Estimates, from a fitted model

For each compound: ML-estimated band gap [eV]; ML-estimated formation energy [eV per atom]; ML-estimated Debye temperature [K]; ML-estimated total thermal conductivity [W/(m K)]; ML-estimated bulk modulus B [GPa]
CsPdBrCl2 | 2.03 -1.30 130 0.74 13.4
orthorhombic Ba2Ti0.8Zr0.2S4 (Pnma) | 2.04 -2.08 230 0.84 36.7
Tl4PtI4.8Cl1.2 | 1.55 -0.60 99 0.280 17.4
Ho2MoHgS7 | 1.77 -1.28 230 0.82 48.7
Ga0.2TePb0.8 | 0.41 -0.37 160 1.09 36.8
Cs4.85Rb0.15Li2NdF10 | 9.04 -3.30 210 0.58 28.4
Sr2YAg5Se6 | 1.49 -1.10 200 0.497 52
AlAs0.36Sb0.64 | 1.67 -0.37 320 22.9 63